# ML estimates (not calculations)

Calculations on amorphous Zr64Ta21Sc15 oxide with ML-r2SCAN with HSE06's shift (remark: a learned potential made the glass; this method failed a lab check) yield an estimated Tauc optical gap of 4.94 eV.

Calculations on Sc₂O₃–SiO₂–HfO₂ glass (25.8 mol% Sc₂O₃, 47.8 mol% SiO₂, 26.4 mol% HfO₂) with ML-r2SCAN with HSE06's shift (remark: a learned potential made the glass; this method failed a lab check) yield an estimated Tauc optical gap of 5.81 eV.